Predictions of a model fitted to DFT.

Calculations on the cubic GaSb (111)A/γ′-Cu3Al (001) interface with ML-r2SCAN+rVV10 (remark: this method failed a lab check) yield a work of interfacial separation of 1.60 J/m^2.